Machine-learning estimates, not calculations

At the ML-r²SCAN+rVV10 level, LaPt2 (100) [Fd-3m] grown on Cr5B3 (101) [I4/mcm] shows a work of interfacial separation of 3.64 J m⁻².
According to ML-r²SCAN+rVV10, R32 Ni3S2(10-11) on Pm-3m BaSnO3(100) (remark: this method failed a lab check: work of separation) has a work of interfacial separation of 1.37 J m⁻².
At the ML-r²SCAN+rVV10 level, BaTiO3 (100) [P4mm] grown on SrZn2P2 (0001) [P-3m1] shows a work of interfacial separation of 0.93 J m⁻².
At the ML-r²SCAN+rVV10 level, R-3c Ni3C(11-23) on P-3m1 Rb2PtC2(10-10) (remark: this method failed a lab check: work of separation) shows a work of interfacial separation of 0.71 J m⁻².
At the ML-r²SCAN+rVV10 level, Mo3Ge (100) [Pm-3n] grown on ZnS (100) [F-43m] (remark: this method failed a lab check: work of separation) shows a work of interfacial separation of 2.04 J m⁻².
According to ML-r²SCAN+rVV10, MoP (10-11) [P-6m2] grown on Ir3Si (001) [I4/mcm] has a work of interfacial separation of 4.56 J m⁻².
At the ML-r²SCAN+rVV10 level, SrTl (110) [Pm-3m] grown on Cu2CdSnS4 (103) [I-42m] (remark: this method failed a lab check: work of separation) shows a work of interfacial separation of 1.51 J m⁻².
At the ML-r²SCAN+rVV10 level, Fm-3m BaO(100) on P63/mmc CuScO2(11-20) shows a work of interfacial separation of 1.54 J m⁻².
According to ML-r²SCAN+rVV10, CuZn (110) bonded to Al-ended V2AlC (0001) (remark: this method has passed no lab check, and failed one on pairs that react) has a work of separation (WoS) of 2.89 J m⁻².
At the ML-r²SCAN+rVV10 level, Li (110) [Im-3m] grown on SrPd2 (111) [Fd-3m] shows a work of interfacial separation of 1.73 J m⁻².
According to ML-r²SCAN+rVV10, Al(111) on HfN(001) (rock salt structure) (remark: this method has passed no lab check, and failed one on pairs that react) has a work of separation (WoS) of 2.06 J m⁻².
At the ML-r²SCAN+rVV10 level, YGe3 (010) [Cmcm] grown on Be (0001) [P63/mmc] shows a work of interfacial separation of 2.54 J m⁻².
According to ML-r²SCAN+rVV10, Fm-3m Ag(110) on Cmcm Fe3Al2Si4(021) has a work of interfacial separation of 2.11 J m⁻².
At the ML-r²SCAN+rVV10 level, CuZn (110) bonded to NiSi (210) (remark: this method has passed no lab check, and failed one on pairs that react) shows a work of separation (WoS) of 2.78 J m⁻².
At the ML-r²SCAN+rVV10 level, Cs (110) [Im-3m] grown on GdTaO4 (010) [P2/c] (remark: this method failed a lab check: work of separation) shows a work of interfacial separation of 0.85 J m⁻².
According to ML-r²SCAN+rVV10, LaRu2 (111) [Fd-3m] grown on BaPd (010) [Cmcm] has a work of interfacial separation of 1.49 J m⁻².
According to ML-r²SCAN+rVV10, CoSn2 (110) [I4/mcm] grown on SrSn (010) [Cmcm] has a work of interfacial separation of 1.32 J m⁻².
At the ML-r²SCAN+rVV10 level, V2AlC (0001) [P63/mmc] grown on BiVO4 (11-1) [C2/c] (remark: this method failed a lab check: work of separation) shows a work of interfacial separation of 2.75 J m⁻².
At the ML-r²SCAN+rVV10 level, La2BiO2 (101) [I4/mmm] grown on CoSi2 (110) [Fm-3m] shows a work of interfacial separation of 1.64 J m⁻².
At the ML-r²SCAN+rVV10 level, MgSe (100) [Fm-3m] grown on BiOI (001) [P4/nmm] shows a work of interfacial separation of 0.36 J m⁻².
According to ML-r²SCAN+rVV10, Ni3C (10-14) [R-3c] grown on V3S (110) [I-42m] has a work of interfacial separation of 3.76 J m⁻².
At the ML-r²SCAN+rVV10 level, HfZrO4 (001) [P-1] [baddeleyite (001)] grown on Sm2O2Te (101) [I4/mmm] shows a work of interfacial separation of 1.62 J m⁻².
At the ML-r²SCAN+rVV10 level, Ag (100) [Fm-3m] grown on TbTe (100) [Fm-3m] shows a work of interfacial separation of 1.23 J m⁻².
At the ML-r²SCAN+rVV10 level, P (010) [Cmce] grown on Ga4GeO8 (20-1) [C2/m] shows a work of interfacial separation of 0.26 J m⁻².
At the ML-r²SCAN+rVV10 level, NbAs (001) [I41md] grown on Ni3Si (100) [Pm-3m] shows a work of interfacial separation of 5.24 J m⁻².
According to ML-r²SCAN+rVV10, TaS2 (0001) [P63/mmc] grown on YB2 (11-20) [P6/mmm] has a work of interfacial separation of 1.99 J m⁻².
At the ML-r²SCAN+rVV10 level, SnTe (100) [Fm-3m] grown on SiO2 (001) [P41212] shows a work of interfacial separation of 1.02 J m⁻².
At the ML-r²SCAN+rVV10 level, Fd-3m YNi2(110) on F-43m GaAs(110) (remark: this method failed a lab check: work of separation) shows a work of interfacial separation of 2.31 J m⁻².
At the ML-r²SCAN+rVV10 level, Pbcn W2C(010) on P6422 TaSi2(10-11) shows a work of interfacial separation of 4.36 J m⁻².
According to ML-r²SCAN+rVV10, Fd-3m YNi2(110) on P63/mmc LaSeF(0001) (remark: this method failed a lab check: work of separation) has a work of interfacial separation of 1.88 J m⁻².
At the ML-r²SCAN+rVV10 level, P63mc AlN(11-20) on Fm-3m Cs2SnCl6(100) shows a work of interfacial separation of 0.28 J m⁻².
According to ML-r²SCAN+rVV10, NbIr (100) [P4/mmm] grown on BN (0001) [P63/mmc] (remark: this method failed a lab check: work of separation) has a work of interfacial separation of 0.89 J m⁻².